ML-DFT-r2SCAN predicts that Ba4V4CrCuRh (Cmmm) has a shear elastic modulus of 11.2 GPa.

ML-DFT-HSE06 gives RaHfBi4Te3Se3O3 (P21/c) an ion-clamped dielectric constant of 11.9.

ML-RPBE gives the (110) surface of ScZr2Au (P4mm) a DFT (RPBE) adsorption energy for S* of -3.50 eV.

ML-DFT-HSE06 gives amorphous Si–Ta–O (29.9 at.% Si, 3 at.% Ta and 67.2 at.% O) (remark: a learned potential made the glass) an estimated bandgap energy with band tails included of 5.93 eV.